Values estimated by a neural network for known or invented materials:

With ML-r2SCAN meta-GGA, we obtain for BaSrV2O7 (space group Pnma) (at 300 K) a percentage of the inverse lifetime of heat-carrying phonons due to four-phonon collisions of 24. Calculations on Ti₂NiBi₂O₉ (space group P1̄, #2) (at a temperature of 300 K) with ML-r2SCAN+U yield a percentage of the inverse lifetime of heat-carrying phonons due to four-phonon collisions of 8. Calculations on BaInAlO₄ (space group P4/nbm, #125) (at a temperature of 300 K) with ML-r2SCAN+rVV10 yield a percentage of the inverse lifetime of heat-carrying phonons due to four-phonon collisions of 10. With ML-r2SCAN meta-GGA, we obtain for C₃H₁₂F₃N (space group R3̄, #148) (at a temperature of 300 K) a percentage of the inverse lifetime of heat-carrying phonons due to four-phonon collisions of 25.